Formula & Space group & Method & Remark & Result \\
\hline
a-SiO$_{2}$–B$_{2}$O$_{3}$–La$_{2}$O$_{3}$–P$_{2}$O$_{5}$ (87.6 mol% SiO$_{2}$, 5.1 mol% B$_{2}$O$_{3}$, 3.9 mol% La$_{2}$O$_{3}$, 3.4 mol% P$_{2}$O$_{5}$) & - & ML-r2SCAN+rVV10 & a learned potential made the glass & formation energy per atom -2.9 eV/atom \\
single-layer PtTe$_{2}$/TiS$_{2}$ interface & - & ML-r2SCAN+rVV10 & - & unrelaxed separation energy per unit area 0.3 J/m2 \\
Mn$_{2}$Co$_{4}$RhGa$_{8}$ & No. 123 & ML-r2SCAN, quasi-harmonic to first order & - & average linear CTE at 300 K (r2SCAN) 15 ppm/°C \\
SrSm$_{2}$Mo$_{3}$Se$_{10}$ & No. 20 & ML-DFT-r2SCAN & - & ε$_{elec}$ from r2SCAN 11 \\